Estimated by a model fitted to DFT

compound & symmetry & case & functional & remark & result \\
\hline
HfZrO₄ & Pc & N replacing O adjacent to an O interstitial, ordered alloy & estimated DFT-HSE06 & - & E_b (> 0 is attractive) for N_O²⁺ + Oᵢ⁰ -> (N_O–Oᵢ)²⁺ 2.3 eV \\
cubic Y₂O₃ & Ia-3 & Cu interstitial adjacent to a Cu interstitial & surrogate DFT-HSE06 & shallow levels aren't counted & trap level E_t − E_v (4+/3+) 1.44 eV \\
wurtzite BeO & - & interstitial Ti (Tiᵢ) diffusion, q=+4 & surrogate DFT-HSE06 & - & migration barrier 2.27 eV \\
3C-SiC & - & interstitial Co (Coᵢ) diffusion, q=0 & estimated DFT-HSE06 & - & migration barrier 1.55 eV \\
CuAu-I ordered InGaAs₂ & - & Al replacing Ga adjacent to an In vacancy, ordered alloy & estimated DFT-HSE06 & shallow levels aren't counted & trap level E_t − E_v (0/−) 0.13 eV \\
hexagonal BN & - & B vacancy adjacent to a F interstitial & surrogate DFT-HSE06 & - & E_b (> 0 is attractive) for V_B⁰ + Fᵢ⁻ -> (V_B–Fᵢ)⁻ 3.28 eV \\
wurtzite GaN & - & F replacing N adjacent to an O interstitial & ML-predicted DFT-HSE06 & - & E_b (> 0 is attractive) for neutral pair from neutral constituents 4.46 eV \\
wurtzite ZnO & P63mc & La on Zn's site next to interstitial H & surrogate DFT-HSE06 & - & E_b (> 0 is attractive) for neutral pair from neutral constituents -0.22 eV \\